A fitted model's guesses for known or invented materials (not simulated directly).

We ran ML-r2SCAN shifted to the HSE06 gap on GaCl₂F in P1 and found that its refractive index nc at 589 nm is 1.69.
When Mg₉As₂P₄ in P2₁2₁2₁ is calculated with ML-r2SCAN shifted to the HSE06 gap + SOC, the refractive index nc at 589 nm is 3.46.
We ran ML-r2SCAN+U shifted to the HSE06 gap on BiFePr2O6 in R3 and found that its refractive index nc at 589 nm is 2.35.
We ran ML-r2SCAN shifted to the HSE06 gap on Ga₂AgSbO₆ in P3₂21 and found that its refractive index nc at 589 nm is 1.90.
We ran ML-r2SCAN shifted to the HSE06 gap on SrGeN₂ in I-42d and found that its refractive index nc at 589 nm is 2.24.
When Cr₃InZn₂S₈ in R-3m is calculated with ML-r2SCAN shifted to the HSE06 gap, the refractive index nc at 589 nm is 2.95.
When Na3Zn2Se4 in Pnma is calculated with ML-r2SCAN shifted to the HSE06 gap, the refractive index nc at 589 nm is 2.45.
When BiLaO₃ in Pnma is calculated with ML-r2SCAN shifted to the HSE06 gap, the refractive index nc at 589 nm is 2.28.